# ML estimates for real and hypothetical materials (not simulated directly)

formula, space group, system, functional, remark, result
monoclinic Sn3Te2S10, C2/m, -, ML-r2SCAN+rVV10, -, m_h* 1.0 m0
SbInO4, P2/c, -, ML-r2SCANh, without LO-TO splitting, highest optical phonon frequency at Γ 772 cm-1
amorphous Si71Zn21S8 oxide, -, -, ML-r2SCAN+rVV10, a learned potential made the glass, mass density ρ_m 2.7 g/cm³
TiSe2/monolayer GaSe junction, -, -, ML-r2SCAN+rVV10, -, unrelaxed work of separation W_sep 0.2 J/m²
SnSi2O5, P-1, -, ML-r²SCAN, -, electronic part of the relative permittivity at the r²SCAN level 3.4
cubic Cs2TeBr6(100)/cubic CdTe(110) interface, -, -, ML-r2SCAN+rVV10, this method failed a lab check, work of separation 0.2 J/m²
GaAs1−xPx (x = 0.375)/In0.4375Ga0.5625As0.0625P0.9375 heterojunction on a (001) InP substrate, -, -, ML-HSE06 with spin–orbit coupling, this method failed a lab check, valence band offset (first layer relative to the second layer) 0.3 eV
Li4VNb3O12, R3, -, ML-r²SCAN, -, average linear thermal expansivity at T = 300 K 14 ppm/°C
tetragonal Mg6Bi6Te2Rh3W, P-42m, -, ML-r2SCAN+rVV10, -, ω_p 2.5 eV
YPt3Zn6Ag3, Imm2, (001) surface, an ML model of the study of adsorption in HSE06 (starting from r2SCAN's structures), -, HSE06 adsorption energy of CH3 0.6 eV
cubic calcium zinc selenide CaZnSe2, Fd-3m, -, ML-G0W0 with spin-orbit coupling, -, estimated band gap 2.3 eV
hexagonal gold sulfide Au2S3, P-6, -, ML-r²SCAN, -, ε_∞ 9